Learned estimates of DFT results for possibly hypothetical materials

Calculations on intermetallic Ba₃Sr₃CuIr in Cccm, orthorhombic with ML-r2SCAN yield a daylight through a 10 nm film of 47.2 %. Calculations on Nb₄GaSiPt₁₈ in P4/mmm, tetragonal with ML-r2SCAN yield a daylight through a 10 nm film of 11.5 %. Calculations on the strontium magnesium germanide SrMg₂Ge₂ in I4/mmm, tetragonal with ML-r2SCAN yield a daylight through a 10 nm film of 22.7 %. Calculations on Ga₂Ba₆CF in Fm3̄m, cubic with ML-r2SCAN+rVV10 yield a daylight through a 10 nm film of 41.8 %. With ML-r2SCAN, we obtain for intermetallic Ta₃MnMo₂Ir₂ in P3m1, trigonal a daylight through a 10 nm film of 13.5 %. With ML-r2SCAN, we obtain for intermetallic BaPt₄Ga₂ in P4₂/mnm, tetragonal a daylight through a 10 nm film of 21.2 %. With ML-r2SCAN, we obtain for the copper cobalt arsenide Cu₆Co₅As in Cmmm, orthorhombic a daylight through a 10 nm film of 23.7 %. Calculations on intermetallic Cu₄Pd₈Ga in Pmm2, orthorhombic with ML-r2SCAN yield a daylight through a 10 nm film of 25.7 %. Calculations on the copper iridium sulfide CuIr₅S₈ in F4̄3m, cubic with ML-r2SCAN yield a daylight through a 10 nm film of 38.7 %. With ML-r2SCAN, we obtain for intermetallic Zr₆ZnIn in Pm3̄, cubic a daylight through a 10 nm film of 21.0 %. Calculations on intermetallic Cr₃Ni₂Ir₄Pd₁₅ in P4mm, tetragonal with ML-r2SCAN yield a daylight through a 10 nm film of 19.3 %. Calculations on the yttrium aluminum telluride Y₂AlTe in R3̄m, rhombohedral with ML-r2SCAN yield a daylight through a 10 nm film of 40.3 %. Calculations on ZrRuAu6 in P4/mmm with ML-r2SCAN yield a daylight through a 10 nm film of 19.7 %. With ML-r2SCAN, we obtain for intermetallic YMg₄Rh in Pmma, orthorhombic a daylight through a 10 nm film of 31.7 %. With ML-r2SCAN, we obtain for ThSc2Zn6 in P6/mmm a daylight through a 10 nm film of 29.6 %. Calculations on Sr2Zn3In3 in Pmmm with ML-r2SCAN yield a daylight through a 10 nm film of 26.4 %. With ML-r2SCAN, we obtain for intermetallic Ba₆In₁₀Sn₆Ru in I4₁/amd, tetragonal a daylight through a 10 nm film of 20.9 %. Calculations on Ba2InCu4Sn3 in P-4m2 with ML-r2SCAN yield a daylight through a 10 nm film of 41.5 %. With ML-r2SCAN, we obtain for NiLi2Sn2 in P21/m a daylight through a 10 nm film of 33.2 %. With ML-r2SCAN, we obtain for intermetallic Mn₄TiSn₅ in P4/mmm, tetragonal a daylight through a 10 nm film of 22.5 %. Calculations on Cu₆InZn₃Ca₁₂C₂ in Pmm2, orthorhombic with ML-r2SCAN yield a daylight through a 10 nm film of 45.0 %. Calculations on HfNbSnGa in P4mm with ML-r2SCAN yield a daylight through a 10 nm film of 23.8 %. Calculations on LaInSn2 in P4/mmm with ML-r2SCAN yield a daylight through a 10 nm film of 22.2 %. Calculations on SeNi2Co in P6222 with ML-r2SCAN yield a daylight through a 10 nm film of 21.4 %.